Machine-learning estimates, not calculations

## Fm-3m Pd(111) on P21/m HfS3(001)
ML-predicted r2SCAN+rVV10 results
remark: this method failed a lab check: work of separation
ideal work of separation: 1.28 J/m2

## P6/mmm MgB2(10-10) on Cmcm YGe(010)
ML-predicted r2SCAN+rVV10 results
ideal work of separation: 2.7 J/m2

## Pm3̄m CsAu (110)/Fm3̄m PbSe (110)
ML-predicted r2SCAN+rVV10 results
ideal work of separation: 0.73 J/m2

## P6/mmm MgB₂ (0001)/F4̄3m CuI (111)B
ML-predicted r2SCAN+rVV10 results
remark: this method failed a lab check: work of separation
ideal work of separation: 0.84 J/m2

## Fm3̄m HgF₂ (111)/P3̄m1 Er₂O₂Se (0001)
ML-predicted r2SCAN+rVV10 results
ideal work of separation: 1.76 J/m2

## Pm3̄m Ni₃Si (110)/P6₃/mmc Pt₂Si₃ (0001)
ML-predicted r2SCAN+rVV10 results
ideal work of separation: 4.47 J/m2

## P6₃/mmc Zr₃Al₃C₅ (0001)/Cmcm CsCuO (110)
ML-predicted r2SCAN+rVV10 results
remark: this method failed a lab check: work of separation
ideal work of separation: 0.57 J/m2

## Ibam SiS₂ (010)/I4/mmm SnF₄ (001)
ML-predicted r2SCAN+rVV10 results
ideal work of separation: 0.23 J/m2

## Cmcm ScGe (001)/R3̄c LaCuO₃ (101̄4)
ML-predicted r2SCAN+rVV10 results
ideal work of separation: 3.79 J/m2

## Pm3̄m TmAu (110)/I4/mmm Sr₄As₂O (101)
ML-predicted r2SCAN+rVV10 results
remark: this method failed a lab check: work of separation
ideal work of separation: 1.23 J/m2

## F4̄3m ScNiSb (110)/Pm3̄m BaSnO₃ (100)
ML-predicted r2SCAN+rVV10 results
ideal work of separation: 2.38 J/m2

## I4̄ Ni₃P (110)/Pnma NiGe (101)
ML-predicted r2SCAN+rVV10 results
ideal work of separation: 3.29 J/m2

## VSi₂ (0001)–Be (0001) interface
ML-predicted r2SCAN+rVV10 results
remark: this method has passed no lab check, and failed one on pairs that react
ideal work of separation: 2.89 J/m2

## C2/m TiO (201)/I4/mmm Ba₂ZrO₄ (001)
ML-predicted r2SCAN+rVV10 results
remark: this method failed a lab check: work of separation
ideal work of separation: 1.74 J/m2

## R-3m PtCoO2(0001) on I4/mmm BaO2(110)
ML-predicted r2SCAN+rVV10 results
remark: this method failed a lab check: work of separation
ideal work of separation: 1.88 J/m2

## P2₁/m MoTe₂ (001)/Fm3̄m HfO₂ (111)
ML-predicted r2SCAN+rVV10 results
remark: this method failed a lab check: work of separation
ideal work of separation: 0.42 J/m2